Output of a DFT surrogate for real and hypothetical materials:

the calcium silver selenide CaAg2Se2 (No. 166) was studied in ML-r2SCAN shifted to the HSE06 gap, where its absorption threshold for vertical transitions at α = 1 μm⁻¹ equals 1.47 eV.
Pr2GeC2N6 (No. 107) was studied in ML-r2SCAN+rVV10 shifted to the HSE06 gap, where its absorption threshold for vertical transitions at α = 1 μm⁻¹ equals 3.74 eV.
MgLaNS (No. 160) was studied in ML-r2SCAN shifted to the HSE06 gap, where its absorption threshold for vertical transitions at α = 1 μm⁻¹ equals 3.28 eV.
Within ML-r2SCAN shifted to the HSE06 gap, the cesium rubidium yttrium oxide CsRb2YO3 (No. 59) is found to have an absorption threshold for vertical transitions at α = 1 μm⁻¹ of 4.18 eV.
Within ML-r2SCAN+rVV10 shifted to the HSE06 gap, the yttrium silver selenide YAg5Se4 (No. 71) is found to have an absorption threshold for vertical transitions at α = 1 μm⁻¹ of 0.77 eV.
BaV(AsO4)2 (No. 12) was studied in ML-r2SCAN+U shifted to the HSE06 gap, where its absorption threshold for vertical transitions at α = 1 μm⁻¹ equals 3.44 eV.
the calcium zinc bismuth oxide Ca5ZnBi6O15 (No. 40) was studied in ML-r2SCAN shifted to the HSE06 gap, where its absorption threshold for vertical transitions at α = 1 μm⁻¹ equals 3.43 eV.
RbSrSiSn3As5 (No. 62) was studied in ML-r2SCAN shifted to the HSE06 gap, where its absorption threshold for vertical transitions at α = 1 μm⁻¹ equals 1.42 eV.
Within ML-r2SCAN shifted to the HSE06 gap, the magnesium lanthanum titanium nitride MgLa2TiN4 (No. 63) is found to have an absorption threshold for vertical transitions at α = 1 μm⁻¹ of 2.43 eV.
Within ML-r2SCAN shifted to the HSE06 gap, LuGG (No. 140) is found to have an absorption threshold for vertical transitions at α = 1 μm⁻¹ of 5.12 eV.
magnesium dinitrate (No. 146) was studied in ML-r2SCAN+rVV10 shifted to the HSE06 gap, where its absorption threshold for vertical transitions at α = 1 μm⁻¹ equals 5.37 eV.
Within ML-r2SCAN shifted to the HSE06 gap, KRb3Zn2SiSn (P-1) is found to have an absorption threshold for vertical transitions at α = 1 μm⁻¹ of 1.24 eV.